Machine-learning estimates, not calculations

HfO2 in Pca21, Nb_Hf-Sr_Hf complex by estimated HSE06 (remark: shallow levels aren't counted) => -4/-5 level, VBM-referenced 6.02 eV
α-quartz SiO2, N at an interstitial site next to substitutional C on the Si site by ML-HSE06 (remark: shallow levels aren't counted) => energy of the +2/+1 transition above the valence band top 0.72 eV
wurtzite GaN in P63mc, Cu_Ga-Mn_Ga pair by ML-predicted HSE06 (remark: shallow levels aren't counted) => transition level above valence band (+1/0) 0.66 eV
3C-SiC in F-43m, complex of a Pt_C substitution and interstitial Li by ML-HSE06 (remark: shallow levels aren't counted) => 0/-1 ionization level above the VBM 1.7 eV
α-Al2O3, substitutional barium on the aluminum sublattice next to yttrium in place of one aluminum atom by ML-estimated HSE06 (remark: shallow levels aren't counted) => energy of the 0/-1 transition above the valence band top 1.69 eV